These notes report only estimates from a machine-learned model of what the named methods would give, not calculations or measurements. Some random noise has been added.

Density functional theory with surrogate HSE06 puts the binding energy of the complex (neutral defects, positive means attraction) for a nitrogen–sodium defect pair (N_O–Na_i) in rutile titanium dioxide (P42/mnm) at 2.2 eV.
In the surrogate HSE06 description of a Br–Mo defect pair (Br_O–Mo_Al) in alpha-alumina, the association energy for neutral pair from neutral constituents (isolated defects minus complex) is about 0.66 eV.
[surrogate HSE06] The association energy (isolated defects minus complex) for neutral defects for a chlorine–beryllium defect pair (ClS–BeW) in tungstenite (WS2) (P63/mmc, hexagonal) is about 2.31 eV.
Modelling a Si–Nb defect pair (Si_As–Nb_i) in cubic boron monoarsenide (F-43m) with surrogate HSE06, one finds that the complex binding energy (neutral defects, positive if bound) is about 2.3 eV.
Evaluating the pair binding energy for neutral defects (positive if bound) for the P(W)–Nb(i) complex in tungstenite (tungsten disulfide) (P6_3/mmc) with surrogate HSE06 gives about 3.3 eV.
As for Ca on Zn's site next to interstitial Zn in zinc-blende ZnS (F-43m), the Eb for neutral defects (energy released on pairing) with surrogate HSE06 comes out at about 0.20 eV.
Next is Be on Sn's site next to interstitial Au in alpha-SnO (P4/nmm), where surrogate HSE06 puts the pair binding energy (neutral pair from neutral constituents, positive if bound) at about 1.2 eV.
Evaluating the association energy (neutral pair from neutral constituents, energy cost of separating the pair) for the Sc_{i}–N_{Te} pair in ZnTe with surrogate HSE06 gives 2.42 eV.
The surrogate HSE06 value of the pair binding energy (energy released on pairing) for neutral pair from neutral constituents for a nearest-neighbor Si_O–Scᵢ pair in ordered Hf₀.₅Zr₀.₅O₂ (Pc, monoclinic, an ordered alloy) is 1.4 eV.
